Estimates, from a fitted model

For each compound: ML-estimated atomic volume [Å^3]; ML-estimated bulk modulus [GPa]; ML-estimated fusion temperature [kelvin]; ML-estimated θ_D [K]; ML-estimated formation enthalpy [eV per atom]
orthorhombic TlC2SeCl2 (#63) | 24.1 13 497 132 -0.16
BaHoTm2AgTe6 | 31.6 42 1573 180 -1.4
Nb2InAu | 18.10 160 1607 260 -0.16
monoclinic KEuS2O8 (#15) | 13.14 53 1014 336 -2.3
rhombohedral Er2Tl17 (#166) | 27.2 40 711 97.2 -0.10
CsLiMoAs2O9 | 15.79 34 1002 300 -1.8
KYMo2O8 | 14.64 61 1405 321 -2.5
TeAl3 | 22.6 50 1040 287 -0.23
Ti0.2Zr0.8Re | 17.60 200 2423 292 -0.35
BaGa2GeO6 | 13.54 110 1717 428 -2.4
Sr2MnIrO6 | 11.94 170 1859 365 -2.2
NaSmP2H4SnO7 | 12.48 39 890 335 -2.0
CuFeCOCl4 | 21.8 18 559 195 -0.9
Li6PS5I4Cl3 | 25.4 16 599 182 -1.1
BaSn18Ge3O38 | 13.21 130 1567 425 -1.9
Sr4NdPt3O12 | 13.70 130 1875 344 -2.1
CaBi2Ti2O8 | 12.75 90 1482 386 -2.6
MgMn3(TcO4)2 | 11.28 150 1613 475 -2.1
LuAsH5CS7 | 18.15 17 642 215 -0.47
AlCl4NF4 | 20.2 10 276 198 -1.4
Y5Pd2Pt4 | 20.9 120 1739 220 -1.1
Ba3In2Cu2F16 | 14.31 52 1166 302 -3.1
Ba4BrN2PdTi3 | 25.2 44 1359 189 -1.0
H5INOP3Zn | 16.37 15 595 225 -0.45